Ga3KBr8 (C2/m, monoclinic) / ML-r²SCAN+rVV10 / mean electron mass: 1.3 m_e
KTaH5N9 (R-3m) / ML-r²SCAN+rVV10 / mean electron mass: 1.8 m_e
W3ThCs2O12 (R-3m, rhombohedral) / ML-DFT-r2SCAN / mean electron mass: 1.3 m_e
Al7KSi2F30 (R-3, rhombohedral) / ML-r²SCAN+rVV10 / mean electron mass: 0.6 m_e
HoNpSb4O12 (P3) / ML-r²SCAN+rVV10 / mean electron mass: 2.1 m_e
Na2Rb2P2Se6 (C2/m, monoclinic) / ML-r²SCAN+rVV10 / mean electron mass: 0.5 m_e
Cd5MgP2Cl6 (P-3m1, trigonal) / ML-r²SCAN+rVV10 / mean electron mass: 0.3 m_e
C6H15TeCu (R3m, rhombohedral) / ML-r²SCAN+rVV10 / mean electron mass: 1.0 m_e
Ti2Zn2CaO7 (Imm2, orthorhombic) / ML-DFT-r2SCAN / mean electron mass: 3 m_e
Sr3AgBr7 (Cmcm, orthorhombic) / ML-r²SCAN+rVV10 / mean electron mass: 0.4 m_e
AlKFr2H6 (P1, triclinic) / ML-DFT-r2SCAN / mean electron mass: 0.5 m_e
K2ThN6O18 (C2, monoclinic) / ML-DFT-r2SCAN / mean electron mass: 23 m_e